# Machine-learning estimates for materials that may not exist (not first-principles results)

Compound; Symmetry; Case; Method; Remark; Result
Am2MgCr7CoO22; I-4, no. 82; -; ML-r2SCAN+U and HSE06; -; static dielectric constant ε0 11
amorphous Ge12Ga9Te60Se19; -; -; an ML model of a learned potential; -; density (d) 5.2 g/cc
amorphous Al-Se-Te-S (26 at.% Se, 25 at.% Te and 21 at.% S, balance Al); -; -; ML-r2SCAN+rVV10; a learned potential made the glass; Young modulus 27 GPa
Tl2SiTeO6; P-31c, no. 163; -; ML-r2SCAN, quasi-harmonic to first order; -; average linear CTE at 300 K (r2SCAN) 12 10⁻⁶/K
monolayer GaTe on In(001); -; -; ML-r2SCAN+rVV10 with HSE06 band edges; this method failed a lab check; barrier height ΦBn 0.5 eV
Cu6ZnO8; Fm-3m, no. 225; (111) surface plane; ML-RPBE; -; Ead of H using RPBE -1.3 eV
ZrC on diamond(110); -; -; ML-r2SCAN with HSE06 band edges; this method failed a lab check; barrier height ΦBn 4.2 eV
amorphous Zr66Co18Sc16; -; -; ML-DFT-r2SCAN; a learned potential made the glass; mass per unit volume 6.2 g/cc
Co2FeAl3; P-3m1; (10-11) surface; ML-DFT-r2SCAN; -; workfunction 4.2 eV
In0.8125Al0.1875As/AlAs0.125Sb0.875 on InP(001); -; -; ML-HSE06 with spin–orbit coupling; this method failed a lab check; ΔEv (In0.8125Al0.1875As relative to AlAs0.125Sb0.875) -0.4 eV
Pd6GaGe; P4/mmm, no. 123; -; ML-DFT-r2SCAN; -; ΔEf -0.4 eV atom⁻¹
Sr2AgWO6; C2/m, no. 12; -; ML-DFT-r2SCAN; -; electron band mass 1.9 m_e
PbTiO3/Ba0.5Sr0.5Hf0.25Ti0.75O3 heterojunction, (001) orientation, at the in-plane lattice constant of LaAl0.5Ga0.5O3; -; -; an ML model of a dielectric-dependent hybrid with spin–orbit coupling; this method failed a lab check; ΔEc (Ba0.5Sr0.5Hf0.25Ti0.75O3 relative to PbTiO3) 0.0 eV
W4FeB4; C2/m, no. 12; -; ML-r2SCAN, quasi-harmonic to first order; -; average linear CTE at 300 K (r2SCAN) 5 10⁻⁶/K
Rh(111)/monolayer WSe2 junction; -; -; ML-r2SCAN+rVV10 with HSE06 band edges; this method failed a lab check; barrier height ΦBn 1.0 eV
C18H48Si4Ga; R3, no. 146; -; ML-r2SCAN+rVV10; -; electron band mass 0.9 m_e
Zn2SnO4 (dizinc stannate); P4122, no. 91; -; ML-DFT-r2SCAN; -; isotropic average of the lattice thermal conductivity tensor at 300 K without isotopic disorder (phonon Boltzmann equation, r2SCAN meta-GGA) 10 W/(m K)
Pt(100)/monolayer arsenene junction; -; -; ML-r2SCAN+rVV10 with HSE06 band edges; this method failed a lab check; barrier height ΦBn 0.9 eV
Pt3Hf/a-HfSiO4 stack, with 2 O/nm² at the interface; -; -; ML-DFT-r2SCAN; "a learned potential made the glass; this method failed a lab check"; eWF 5.1 eV
Si3N4; Fd-3m; Si vacancy; ML-r2SCAN with HSE06 band edges; further charges may be stable; trap level Et − Ev (0/-) 1.5 eV
Cr3Co9Se4S8; P-1, no. 2; -; ML-r2SCAN+rVV10; -; hole effective mass 2.2 m_e
MgSi2S5; Cmcm, no. 63; Si_Mg defect, growth conditions most conducive to defect formation; ML-r2SCAN with HSE06 band edges; further charges may be stable; defect formation energy with EF halfway between the VBM and CBM 1.3 eV
Y2Si2O7(110)/RuAl(110) interface; -; -; ML-r2SCAN+rVV10 with HSE06 band edges; -; barrier height ΦBn 2.4 eV
YLu2TaGaSbO11; P-42m; -; ML-DFT-r2SCAN; -; shear modulus of elasticity 87 GPa
Nb6In3ReW3Au2; Pm, no. 6; (100) surface plane; ML-DFT-r2SCAN; -; γ_surf 1.7 J m-2
amorphous Si61Ge33Zr6 oxide; -; -; ML-r2SCAN+rVV10; a learned potential made the glass; mass per unit volume 2.8 g/cc
Nb3TeCl7; P-3m1, no. 164; -; ML-r2SCAN+rVV10; -; ΔEf -1.5 eV atom⁻¹
amorphous Si85Al15 oxynitride with 70% N; -; -; ML-DFT-r2SCAN; a learned potential made the glass; low-frequency dielectric constant 8
LaScO3(001)/Cu(001) interface; -; -; ML-r2SCAN+rVV10 with HSE06 band edges; -; barrier height ΦBn 2.3 eV
Zr3VP2N9; P-1, no. 2; -; ML-DFT-r2SCAN; -; electron band mass 2.4 m_e
In5As3S3; Pmm2, no. 25; -; ML-r2SCAN+rVV10; -; ΔEf -0.5 eV atom⁻¹
ScCu2Ga on AlGaAs2(001); -; -; ML-r2SCAN with HSE06 band edges; this method failed a lab check; barrier height ΦBn 0.6 eV